Read every value below as a machine-learned estimate of what the stated method would give, not as a calculation or measurement. Some random noise has been added.

The ML-predicted HSE06 functional places the binding energy (cost of moving the two defects far apart, all species neutral) for the nearest-neighbour pair of an interstitial N atom and the Ti_Si substitutional defect in β-Si3N4 at about 1.22 eV.
The ML-predicted r2SCAN value of the work of adhesion (energy per area to part the interface into relaxed surfaces, leaving the impurity where the energy is lower) for CuAu(101) on Nb2C(01-11) (anti-CdI2 structure) with 9.4e14 atoms/cm² of P trapped beneath the film (remark: not checked against measurements) is 1.2 J/m².
Turning to one F atom in an interstitial position as a nearest neighbour of an interstitial W atom in monoclinic ZrO2, the ML-predicted HSE06 defect binding energy (pair and separate parts all uncharged, positive means bound) amounts to 4.38 eV.
The predicted neutral binding energy (referenced to the two isolated neutral defects, positive if pairing is favoured) for a defect pair in SiGe with one Zr atom in an interstitial position next to the Pd_Ge substitutional defect, using ML-predicted HSE06, is 1.8 eV.
Estimated pairwise binding energy for a defect pair in Ge (Fd-3m) with the Mn interstitial next to the O_i defect (remark: all defects neutral) (ML-predicted HSE06): 0.8 eV.
We consider Ca occupying one Si site paired with H on the Si sublattice at nearest-neighbour distance in silicon, for which the ML-predicted HSE06 pair binding energy (neutral charge states, negative if unbound) is 3.17 eV.
The predicted interfacial work of separation for the Pt(111)/CeO2(111) (fluorite structure) boundary decorated with 7.9e14 S atoms per square centimetre (remark: this method failed a lab check: a work of adhesion's change between two substrates), using ML-predicted r2SCAN+rVV10, is 0.5 J/m2.
Turning to a single B interstitial trapped by a monovacancy with three Ga substituted in its first shell in Si, the ML-predicted HSE06 trap binding energy (last interstitial only, all species neutral, positive if trapped) amounts to 4.7 eV.
The table lists the ML-predicted HSE06 association energy (energy released on pairing, with all species neutral) for the nearest-neighbour configuration of one Pt atom in an interstitial position and one Fe atom in an interstitial position in germanium as 1.0 eV.
In the case of SiGe, ordered as zinc blende (the real alloy is random) with substitutional Sc on the Ge site sitting right next to an interstitial N atom, the binding energy (neutral pair relative to its separate neutral parts, positive if bound) from ML-predicted HSE06 is 2.39 eV.
According to ML-predicted r2SCAN, the work of separation (relaxed separated slabs minus the joined interface, per unit area, with the impurity on its preferred side) for the Ta(110)/HfO2(101) (tetragonal zirconia structure) interface after the addition of 13.4 atoms/nm² of H (remark: not checked against measurements) equals 0.55 J/m².
For Y at a site normally held by Ge and a single Zr atom replacing Si side by side in SiGe, ordered as zinc blende (the real alloy is random) (remark: all defects neutral), the binding energy expected from ML-predicted HSE06 is about 3.1 eV.
With the ML-predicted HSE06 functional, the association energy (energy released on pairing, with all species neutral) for a single As atom replacing Ge in the first coordination shell of substitutional Ru on the Ge site in germanium works out to 1.18 eV.
